These calculated values have been blurred a little, so none is exact

cubic gallium(III) arsenide, complex of selenium on the arsenic site and a gallium-on-arsenic antisite defect by approximate HSE06 => complex binding energy (Ga(As)^0 + Se(As)^+1 → (Ga(As)-Se(As))^+1, positive = bound) 0.51 eV
diamond cubic Si (Fd-3m), Se on Si's site next to interstitial F by approximate HSE06 => complex binding energy (Se(Si)^+1 + F(i)^-1 → (Se(Si)-F(i))^0, positive = bound) 1.09 eV
wurtzite gallium(III) nitride (P63mc), complex of a fluorine interstitial and magnesium on the gallium site by approximate HSE06 (remark: Mg_Ga–F_i can rearrange into a lower defect; F_i can rearrange into a lower defect) => complex binding energy (Mg(Ga)^-1 + F(i)^+1 → (Mg(Ga)-F(i))^0, positive = bound) 1.19 eV
alpha-Al2O3 (R-3c), Si on Al's site next to Zr on Al's site by approximate HSE06 (remark: some electrons of Si_Al–Zr_Al(-4) may be the host's own; some electrons of Si_Al(-3) may be the host's own) => complex binding energy (Si(Al)^-3 + Zr(Al)^-1 → (Si(Al)-Zr(Al))^-4, positive = bound) 2.64 eV
h-boron nitride (P63/mmc), complex of a boron vacancy and carbon on the nitrogen site by approximate HSE06 (remark: C_N–v_B(-3) may not be converged; C_N–v_B can rearrange into a lower defect; v_B can rearrange into a lower defect) => complex binding energy (C(N)^-1 + V(B)^-2 → (C(N)-V(B))^-3, positive = bound) -0.66 eV
hexagonal lanthanum(III) oxide, complex of silicon on the lanthanum site and germanium on the lanthanum site by approximate HSE06 => complex binding energy (Ge(La)^-1 + Si(La)^+1 → (Ge(La)-Si(La))^0, positive = bound) 0.31 eV
alpha-quartz silicon dioxide (P3221), complex of a lithium interstitial and gallium on the silicon site by approximate HSE06 (remark: Ga_Si–Li_i can rearrange into a lower defect) => complex binding energy (neutral pair from neutral constituents, positive = bound) 7.41 eV
molybdenite (molybdenum(IV) sulfide) (P63/mmc), complex of selenium on the sulfur site and carbon on the sulfur site by approximate HSE06 => complex binding energy (neutral pair from neutral constituents, positive = bound) 0.3 eV
monoclinic hafnium dioxide, complex of zirconium on the hafnium site and sulfur on the oxygen site by approximate HSE06 => complex binding energy (S(O)^+2 + Zr(Hf)^0 → (S(O)-Zr(Hf))^+2, positive = bound) 0.38 eV
diamond-cubic germanium, complex of sulfur on a lattice site and gallium on a lattice site by approximate HSE06 => complex binding energy (neutral pair from neutral constituents, positive = bound) 1.11 eV
alpha-SnO (P4/nmm), In on Sn's site next to Na on Sn's site by approximate HSE06 => complex binding energy (neutral pair from neutral constituents, positive = bound) -0.05 eV
zinc-blende InP (F-43m), C on P's site next to C on P's site by approximate HSE06 (remark: the host may rearrange around C_P–C_P(0)) => complex binding energy (neutral pair from neutral constituents, positive = bound) 0.9 eV
4H-carborundum, complex of a hydrogen interstitial and a carbon vacancy by approximate HSE06 => complex binding energy (V(C)^+1 + H(i)^-1 → (V(C)-H(i))^0, positive = bound) 2.81 eV
cubic scandium(III) oxide, complex of a hydrogen interstitial and an oxygen vacancy by approximate HSE06 (remark: the atom fills the vacancy) => complex binding energy (V(O)^+2 + H(i)^-1 → (V(O)-H(i))^+1, positive = bound) 3.22 eV
rutile germanium oxide (P42/mnm), complex of fluorine on the oxygen site and arsenic on the germanium site by approximate HSE06 => complex binding energy (n-type limit, E_F = E_c, positive = bound) 1.45 eV
bixbyite indium sesquioxide (Ia-3), complex of zirconium on the indium site and aluminum on the indium site by approximate HSE06 => complex binding energy (E_F = E_v + E_g/2, positive = bound) 0.1 eV
wurtzite beryllia, complex of an oxygen vacancy and an oxygen vacancy by approximate HSE06 (remark: v_O–v_O(-4) may not be converged) => complex binding energy (V(O)^-2 + V(O)^-2 → (V(O)-V(O))^-4, positive = bound) 0.81 eV
Si2N2O (Cmc21), vacancy of Si next to interstitial H by approximate HSE06 (remark: the host may rearrange around v_Si(-2); v_Si can rearrange into a lower defect) => complex binding energy (E_F = E_v + E_g/2, positive = bound) 3.44 eV
wurtzite AlN (P63mc), B on Al's site next to Zr on Al's site by approximate HSE06 => complex binding energy (neutral pair from neutral constituents, positive = bound) 0.38 eV
monoclinic zirconium oxide (P21/c), complex of scandium on the zirconium site and fluorine on the oxygen site by approximate HSE06 => complex binding energy (neutral pair from neutral constituents, positive = bound) 4.86 eV
2H-tungsten disulphide, complex of a sulfur vacancy and nitrogen on the sulfur site by approximate HSE06 => complex binding energy (N(S)^0 + V(S)^0 + h⁺ → (N(S)-V(S))^+1, positive = bound) 0.51 eV
hafnium zirconate (Pc), complex of fluorine on the oxygen site and carbon on the oxygen site, chemically ordered alloy by approximate HSE06 (remark: the host may rearrange around C_O–F_O(+5); the host may rearrange around C_O(+4)) => complex binding energy (C(O)^+4 + F(O)^+1 → (C(O)-F(O))^+5, positive = bound) -0.24 eV
2H-tungsten(IV) selenide (P63/mmc), complex of a selenium vacancy and phosphorus on the selenium site by approximate HSE06 => complex binding energy (neutral pair from neutral constituents, positive = bound) 0.26 eV
hafnium orthosilicate (I41/amd), complex of a silicon-on-hafnium antisite defect and boron on the silicon site by approximate HSE06 => complex binding energy (B(Si)^-1 + Si(Hf)^-2 → (B(Si)-Si(Hf))^-3, positive = bound) -0.68 eV
indium gallium zinc oxide (P2/m), complex of a zinc vacancy and aluminum on the zinc site, chemically ordered alloy by approximate HSE06 (remark: the host may rearrange around Al_Zn–v_Zn(+2); a lower state of Al_Zn–v_Zn(+2) may be missing; the host may rearrange around v_Zn(+1); a lower state of v_Zn(+1) may be missing) => complex binding energy (Al(Zn)^+1 + V(Zn)^+1 → (Al(Zn)-V(Zn))^+2, positive = bound) -0.09 eV
ZrSiO4 (I41/amd), Y on Zr's site next to Y on Zr's site by approximate HSE06 => complex binding energy (E_F = E_v + E_g/2, positive = bound) -0.24 eV
zinc-blende aluminium arsenide (F-43m), complex of oxygen on the arsenic site and carbon on the arsenic site by approximate HSE06 => complex binding energy (C(As)^-1 + O(As)^+1 → (C(As)-O(As))^0, positive = bound) 0.86 eV
beta-trisilicon tetranitride, complex of a silicon-on-nitrogen antisite defect and magnesium on the silicon site by approximate HSE06 => complex binding energy (Mg(Si)^0 + Si(N)^+1 → (Mg(Si)-Si(N))^+1, positive = bound) 5.32 eV
calcium difluoride (Fm-3m), complex of the fluorine self-interstitial and oxygen on the fluorine site by approximate HSE06 (remark: O_F–F_i(+2) has rearranged away from the named sites; the host may rearrange around O_F(+2); the host may rearrange around F_i(+1)) => complex binding energy (Fermi level at the host's own trapped hole's level, positive = bound) 0.83 eV
wurtzite zinc(II) oxide, complex of a zinc vacancy and sodium on the zinc site by approximate HSE06 (remark: the host may rearrange around Na_Zn–v_Zn(0); a level of Na_Zn may be missing) => complex binding energy (p-type limit, E_F = E_v, positive = bound) 0.84 eV